Estimates for ideal, clean interfaces

platinum diselenide (0001) grown on SrMg$_{2}$As$_{2}$ (0001)
functional: estimated r²SCAN+rVV10
remark: this method failed a lab check: work of separation
work of interfacial separation: 0.53 J/m²

Pnma Cr3C(010) on Pmmn RuB2(100)
functional: estimated r²SCAN+rVV10
work of interfacial separation: 6.16 J/m²